Compound, Space group, Functional, DOS effective mass m*_DOS (holes) [m_e]
Se8H8Ag2Mo4N4O13, P-1, ML-r2SCAN+rVV10, 5.4
strontium indium selenide (SrIn4Se7), Pmn21, ML-r2SCAN+rVV10, 2.72
calcium manganese tin chloride (Ca2MnSnCl8), P2/m, ML-r2SCAN+U+rVV10, 2.62
V3Mn2MgAs3O18, P-1, ML-r²SCAN, 7.7
Zn2OS, Pnma, ML-r2SCAN+rVV10, 1.76
yttrium vanadium selenide (Y2VSe5), C2/c, ML-r2SCAN+U, 2.82
potassium hafnium sulfide (K2HfS3), C2/m, ML-r²SCAN, 2.66
Rb4SrMg3F12, Pnc2, ML-r²SCAN, 16.0